| Formula | Space group | Case | Method | Result |
|---|---|---|---|---|
| monoclinic SrPdNpTe3 | No. 11 | - | ML-r2SCAN+rVV10 | states at the Fermi level 0.352 per eV per atom |
| orthorhombic Sn6Ru5Rh | No. 71 | - | ML-r2SCAN meta-GGA | mean sound speed 2.87 km/s |
| tetragonal BeRhPd2 | No. 123 | - | ML-r2SCAN meta-GGA | mean sound speed 3.13 km/s |
| orthorhombic Rb3Be2TlF8 | No. 62 | - | ML-r2SCAN meta-GGA | elastic constant (C13) 21 GPa |
| Rh5CuIn4 | P4/mmm | - | ML-r2SCAN meta-GGA | density 11.0 g/cm³ |
| Ca2GdNbO6 | P1 | - | ML-r2SCAN shifted to the HSE06 gap | birefringence at 589 nm 0.035 |
| orthorhombic W5ReSi12 | No. 65 | - | ML-r2SCAN meta-GGA | daylight through a 10 nm film 26.6 % |
| orthorhombic MnNi6Co5 | No. 65 | - | ML-r2SCAN meta-GGA | daylight through a 10 nm film 18.0 % |
| triclinic CdIn2SeS3 | No. 1 | at 300 kelvin | ML-r2SCAN+rVV10 | frequency below which heat is carried (50%) 31.6 cm-1 |
| KMnSe2 | I-4m2 | - | ML-r2SCAN+rVV10 | lowest plasma frequency 1.72 eV |
| orthorhombic Ca5Zn6 | No. 71 | - | ML-r2SCAN meta-GGA | formation energy with spin-orbit coupling -0.24 eV/atom |
| Ti6Ga5Sn | P-6m2 | - | ML-r2SCAN meta-GGA | interband ε2 (0.75 eV) 35.2 |
| GdPaH2Cl4 | P-6m2 | - | ML-r2SCAN+rVV10 | distance to the next conduction band of its spin 0.03 eV |
| rhombohedral Ra3(TaO4)2 | No. 166 | - | ML-r2SCAN meta-GGA | cohesive energy 6.44 eV/atom |
| Ba8Mg2Au | C2/m | - | ML-r2SCAN meta-GGA | cohesive energy with spin-orbit coupling 2.26 eV/atom |
| tetragonal ZrW | No. 129 | - | ML-r2SCAN meta-GGA | elastic constant (C13) 109 GPa |